Within ML-r²SCAN, LaNi5Ge2 [#71] is found to have a resistivity × MFP along the best axis of 13.2 ×10⁻¹⁶ Ω m².
CuPtO3 [#166] was studied in ML-r2SCAN+rVV10, where its resistivity × MFP along the best axis equals 45.6 ×10⁻¹⁶ Ω m².